Within ML-r²SCAN+rVV10, bilayer V2GeS2 (remark: this method failed a lab check) is found to have a work of separation of 0.413 J/m².
Within ML-hybrid DFT (HSE06), K4P4O12·2H2O in P-1 is found to have an estimated band gap of 7.20 eV.